Surrogate-model predictions

| Formula | Space group | System | Functional | Remark | Result |
|---|---|---|---|---|---|
| α-gallium(III) nitride | - | defect pair of Sn at the Ga position and a vanadium interstitial defect | ML-HSE06 | shallow levels aren't counted | (2+/+) defect level above the top of the valence band 2.37 eV |
| diamond-cubic silicon | Fd-3m, #227 | Ag interstitial migration, charge state 0 | estimated r2SCAN | - | migration barrier 0.36 eV |
| tetragonal SrTiO3 | I4/mcm | Be on Ti's site next to Hf on Sr's site | ML-estimated HSE06 | shallow levels aren't counted | (0/-) defect level below the bottom of the conduction band 0.06 eV |
| m-hafnium dioxide | - | defect pair of Sr at the Hf position and Te at the O position | ML-predicted HSE06 | - | pair binding energy for Fermi level at the host's own trapped hole's level (energy released on pairing) 0.6 eV |
| monoclinic zirconium oxide | P2_1/c, #14 | defect pair of Si at the Zr position and a K interstitial defect | surrogate HSE06 | - | pair binding energy for Si_Zr× + K_i• → (Si_Zr-K_i)• (energy released on pairing) 0.78 eV |
| bixbyite In2O3 | Ia-3 | Li on In's site next to interstitial H | ML-HSE06 | - | pair binding energy for neutral pair from neutral constituents (energy released on pairing) 2.79 eV |
| HZO | Pc, #7 | defect pair of Be at the Zr position and Ti at the Hf position, long-range-ordered alloy | ML-predicted HSE06 | - | pair binding energy for neutral pair from neutral constituents (energy released on pairing) 0.44 eV |
| zincblende gallium(III) arsenide | F-43m, #216 | P interstitial migration, charge state +3 | ML-predicted HSE06 | - | migration barrier 1.34 eV |